Task: estimate the ML-r2SCAN meta-GGA result for PrSF [No. 129].
Answer: stiffness matrix element C12 70 GPa

Q: What does ML-r2SCAN meta-GGA give for Mo₂C (molybdenum carbide) [No. 58]?
A: The stiffness matrix element C12 is 205 GPa.

Task: estimate the ML-r2SCAN meta-GGA result for Nb₃VW₄ intermetallic [No. 47].
Answer: stiffness matrix element C12 178 GPa

Q: What does ML-r2SCAN meta-GGA give for PuNiAuGe2 [P4/nmm]?
A: The stiffness matrix element C12 is 64 GPa.